ML-r2SCAN gives Ge2Mo3O10 (space group Pbcn) a mean electron mass of 3.5 electron masses.
ML-r2SCAN+rVV10 gives Rb2BaNb2O7 (space group I4/mmm) a mean electron mass of 0.51 electron masses.
ML-r2SCAN+rVV10 gives F1 In1 Te1 (space group C2/m, No. 12) a mean electron mass of 0.32 electron masses.
ML-r2SCAN+U gives CuMoF6 (space group P-1) a mean electron mass of 6.0 electron masses.